Learned estimates of DFT results for known or invented materials

The (01-11) surface of Ba2PbO3 (P-3m1) (from the bulk band edges) was studied in ML-hybrid DFT (HSE06), where its ionization potential (IP) equals 3.88 eV.
Within ML-hybrid DFT (HSE06), O5PV(101) (Pnma, #62) (from the bulk band edges) is found to have an ionization potential (IP) of 9.48 eV.
Within ML-hybrid DFT (HSE06), FrH2K(10-11) (R-3m, #166) (from the bulk band edges) is found to have an ionization potential (IP) of 3.46 eV.
Al3Cu2Ir5Se15(2-1-16) (R-3, #148) (from the bulk band edges) was studied in ML-hybrid DFT (HSE06), where its ionization potential (IP) equals 5.65 eV.
Within ML-r2SCAN+rVV10, the (023) surface of Hf5Mg3Zn2O15 (Cmcm) (from the bulk band edges) is found to have an ionization potential (IP) of 6.85 eV.
Within ML-hybrid DFT (HSE06), NiO4(010) (P21/c, #14) (from the bulk band edges) is found to have an ionization potential (IP) of 8.13 eV.
Ga2S4Sr(011) (Cccm, #66) (from the bulk band edges) was studied in ML-DFT (r2SCAN), where its ionization potential (IP) equals 6.69 eV.
Within ML-r2SCAN+rVV10, ErSb3Sr3(102) (P21/c, #14) (from the bulk band edges) (remark: 4f levels left out) is found to have an ionization potential (IP) of 3.60 eV.
Within ML-hybrid DFT (HSE06), InP(10-11) (P63mc, #186) (from the bulk band edges) is found to have an ionization potential (IP) of 5.24 eV.
Within ML-DFT (r2SCAN), the (10-1) surface of SrCaTi2O6 (C2/c) (from the bulk band edges) is found to have an ionization potential (IP) of 7.11 eV.
Within ML-DFT (r2SCAN), BiLaO9W2(110) (C2/c, #15) (from the bulk band edges) is found to have an ionization potential (IP) of 7.07 eV.
GeHfO4(001) (P21/c, #14) (from the bulk band edges) was studied in ML-DFT (r2SCAN), where its ionization potential (IP) equals 7.90 eV.